Estimates, from a fitted model

For each compound: ML-estimated volume per atom [Å³]; ML-estimated thermal conductivity [W/(m K)]; ML-estimated energy of formation [eV/atom]
LiH3Te2O6, 11.55, 1.29, -1.23
SrNa4(AlO3)2, 13.58, 2.04, -2.67
CeMnWCo, 16.74, 4.57, -0.09
Ba3CsEu3Si6O20, 15.10, 2.98, -3.31
KEuP2H3C2O7, 12.50, 1.75, -1.92
Na4Pr2Hg2O7, 15.65, 1.96, -2.03
Gd3Ga5S12, 21.7, 1.46, -1.46
CaC2Y4H4Cl2, 16.41, 2.62, -1.18